ML estimates for known or invented materials (not first-principles results).

silver niobium molybdenum oxide (AgNbMoO₆) (P-31c, #163), neutral oxygen vacancy, O-rich limit | ML-HSE06 hybrid DFT | defect formation enthalpy ΔHf: 3.1 eV
AgNi3 (Pm-3m), neutral Ag vacancy, Ag-rich | ML-r2SCAN meta-GGA | defect formation enthalpy ΔHf: 1.0 eV